Properties predicted by machine learning for possibly hypothetical materials.

## Ag5(PO4)Te [P4/nmm, no. 129]
ML-r2SCAN results
remark: without LO-TO splitting
top zone-centre optical mode: 1012 1/cm

## Mg7ZnSn3Ge21Te32 [Cc, no. 9]
ML-r²SCAN+rVV10 results
remark: without LO-TO splitting
top zone-centre optical mode: 248 1/cm

## MgGa2N2 [R-3m, no. 166]
ML-r2SCAN results
remark: without LO-TO splitting
top zone-centre optical mode: 596 1/cm

## CsLuMnO3 [Cmcm, no. 63]
ML-r²SCAN+U results
remark: without LO-TO splitting
top zone-centre optical mode: 622 1/cm

## HfNiGe2Bi2O10 [C2/c, no. 15]
ML-r2SCAN results
remark: without LO-TO splitting
top zone-centre optical mode: 829 1/cm

## Ba2SrO2Se [P4/nmm, no. 129]
ML-r2SCAN results
remark: without LO-TO splitting
top zone-centre optical mode: 411 1/cm

## BaSrY2S5 [Pbam, no. 55]
ML-r2SCAN results
remark: without LO-TO splitting
top zone-centre optical mode: 340 1/cm

## Cs2ZrAs2 [P-4m2, no. 115]
ML-r²SCAN+rVV10 results
remark: without LO-TO splitting
top zone-centre optical mode: 252 1/cm

## S4GeSi [P4/mmm, no. 123]
ML-r2SCAN results
remark: without LO-TO splitting
top zone-centre optical mode: 552 1/cm

## MnTi3O7 [Cm, no. 8]
ML-HSE06 results
remark: without LO-TO splitting
top zone-centre optical mode: 809 1/cm

## La2HfO5 [Cmcm, no. 63]
ML-r2SCAN results
remark: without LO-TO splitting
top zone-centre optical mode: 680 1/cm

## Ce2AsS2 [C2/m, no. 12]
ML-r²SCAN+rVV10 results
remark: without LO-TO splitting
top zone-centre optical mode: 265 1/cm

## Ti4VS8 [Pnnm, no. 58]
ML-r2SCAN results
remark: without LO-TO splitting
top zone-centre optical mode: 404 1/cm

## Fe(SeO4)F [C2/c, no. 15]
ML-r²SCAN+U results
remark: without LO-TO splitting
top zone-centre optical mode: 942 1/cm

## K3Au3As2 [R-3m, no. 166]
ML-r²SCAN+rVV10 results
remark: without LO-TO splitting
top zone-centre optical mode: 226 1/cm

## NaLaNiWO6 [P21/m, no. 11]
ML-r²SCAN+U results
remark: without LO-TO splitting
top zone-centre optical mode: 855 1/cm